Learned estimates of DFT results for materials that may not exist

ML-DFT-r2SCAN gives orthorhombic Sn6ZnY2 [Cmmm, orthorhombic] a ΔE_f with SOC of -0.4 eV atom⁻¹. ML-DFT-r2SCAN gives tetragonal Au2AgSc3 [P4/mmm, tetragonal] a ΔE_f with SOC of -0.7 eV atom⁻¹.